Machine-learning estimates, not calculations

4H-SiC in P63mc, F_i defect and one Lu atom in place of a host Si atom side by side; ML-estimated HSE06 (remark: shallow levels aren't counted); transition level above valence band (0/-2) 1.58 eV
tetragonal rutile SnO2, I_O-V_Sn pair; ML-estimated HSE06 (remark: shallow levels aren't counted); 0/-1 thermodynamic level (from VBM) 2.14 eV
InGaZnO4 in P2/m, Lu_In substitution next to a P_Zn substitution, an ordered alloy; estimated HSE06 (remark: shallow levels aren't counted); +3/+1 thermodynamic level (from VBM) 2.29 eV
hexagonal La2O3, extra, interstitial C atom next to a Cu interstitial; surrogate HSE06 (remark: shallow levels aren't counted); ε(+5/+3) above the valence band maximum 2.72 eV
anatase TiO2, nearest-neighbour configuration of an interstitial Cu atom and La substituting for Ti; ML-HSE06 (remark: shallow levels aren't counted); transition level above valence band (+3/+2) 0.66 eV
HfO2 in Pca21, Ti on the Hf site next to an extra, interstitial Cu atom; surrogate HSE06 (remark: shallow levels aren't counted); 0/-1 level relative to the VBM 4.96 eV
zinc-blende InP in F-43m, As_In-C_P complex; estimated HSE06 (remark: shallow levels aren't counted); thermodynamic charge transition level (0/-1) from the valence band 1.21 eV
HfSiO4 in I41/amd, gallium at a hafnium site next to a sulfur atom occupying an oxygen site; ML-predicted HSE06 (remark: shallow levels aren't counted); transition level above valence band (+5/+3) 0.1 eV
HfZrO4 in Pc, W substituting for Hf directly beside Ta substituting for Hf, an ordered alloy; ML-HSE06 (remark: shallow levels aren't counted); thermodynamic charge transition level (-4/-5) from the valence band 5.39 eV
SiGe, ordered as zinc blende (the real alloy is random), substitutional Fe on the Si site and one H atom in an interstitial position on neighbouring sites; estimated HSE06 (remark: shallow levels aren't counted); transition level above valence band (+1/-1) 0.53 eV
θ-Al2O3, Cl on O's site next to Mg on Al's site; surrogate HSE06 (remark: shallow levels aren't counted); +1/0 ionization level above the VBM 0.26 eV
2H-MoS2 in P63/mmc, Ge on Mo's site next to Se on S's site; ML-predicted HSE06 (remark: shallow levels aren't counted); ε(0/-1) referenced to the valence band edge 0.26 eV
cubic Y2O3 in Ia-3, As_O-V_O pair; ML-estimated HSE06 (remark: shallow levels aren't counted); ε(-1/-2) above the valence band maximum 5.54 eV
monoclinic ZrO2, P substituting for Zr in the first coordination shell of a single C interstitial; estimated HSE06 (remark: shallow levels aren't counted); ε(+3/+1) above the valence band maximum 2.85 eV
alpha-quartz SiO2 in P3221, substitutional S on the O sublattice paired with interstitial F; surrogate HSE06 (remark: shallow levels aren't counted); (0/-1) level measured from the valence band maximum 3.44 eV
wurtzite ZnO, Ni on the Zn site beside substitutional N on the O sublattice; ML-estimated HSE06 (remark: shallow levels aren't counted); 0/-1 level, VBM-referenced 1.57 eV
cubic In2O3, Ca on In's site next to a vacancy of In; surrogate HSE06 (remark: shallow levels aren't counted); ε(0/-1) referenced to the valence band edge 1.48 eV
In0.5Ga0.5As, with In and Ga in alternate (001) planes (the real alloy is mostly random), P_In-Y_In pair; estimated HSE06 (remark: shallow levels aren't counted); location of ε(+1/0) above the valence band edge 0.53 eV
periclase (MgO), interstitial Co next to interstitial K; ML-predicted HSE06 (remark: shallow levels aren't counted); (+4/+3) level measured from the valence band maximum 0.63 eV
diamond, nearest-neighbor pair of an extra, interstitial Cl atom and substitutional O on the C sublattice; surrogate HSE06 (remark: shallow levels aren't counted); thermodynamic charge transition level (+1/0) from the valence band 2.18 eV
zinc-blende ZnS in F-43m, Fe on Zn's site next to Li on Zn's site; estimated HSE06 (remark: shallow levels aren't counted); transition level above valence band (0/-1) 1.04 eV
wurtzite AlN in P63mc, missing Al atom beside Li replacing an Al atom; estimated HSE06 (remark: shallow levels aren't counted); transition level above valence band (-3/-4) 3.18 eV
monoclinic Ga2O3, complex of an As_O substitution and Mg at a Ga site; ML-estimated HSE06 (remark: shallow levels aren't counted); ε(+2/0) referenced to the valence band edge 2.29 eV
silicon (Si), carbon interstitial adjacent to a vanadium interstitial; estimated HSE (remark: shallow levels aren't counted); (0/1-) CTL above the VBM 1.06 eV
diamond-cubic Ge, Pt-on-Ge substitution next to one Ti atom in place of a host Ge atom; estimated HSE06 (remark: shallow levels aren't counted); transition level for +1/0 relative to the VBM 0.01 eV
cuprite Cu2O, F on O's site next to F on O's site; ML-HSE06 (remark: shallow levels aren't counted); E(-1/-2) − E_VBM 1.46 eV
zinc-blende GaSb in F-43m, nearest-neighbour pair of the O-on-Sb substitution and a single Te atom replacing Sb; surrogate HSE06 (remark: shallow levels aren't counted); position of the +2/0 level above the VBM 0.12 eV
β-Si3N4, Br on the N site next to C replacing a Si atom; ML-HSE06 (remark: shallow levels aren't counted); transition level above valence band (-3/-4) 5.76 eV
sinoite (Si2N2O), single Se atom replacing N directly beside the Li_Si substitutional defect; estimated HSE06 (remark: shallow levels aren't counted); +1/0 ionization level above the VBM 0.74 eV
rutile GeO2, nearest-neighbour pair of the Mg_Ge substitutional defect and Ni at an interstitial site; ML-predicted HSE06 (remark: shallow levels aren't counted); location of ε(+1/0) above the valence band edge 0.42 eV
h-BN in P63/mmc, nearest-neighbour pair of As occupying one B site and La on the B sublattice; ML-HSE06 (remark: shallow levels aren't counted); location of ε(+1/0) above the valence band edge 2.77 eV
zinc-blende ZnTe, Be on Zn's site next to interstitial Ni; ML-HSE06 (remark: shallow levels aren't counted); E(+1/0) − E_VBM 0.52 eV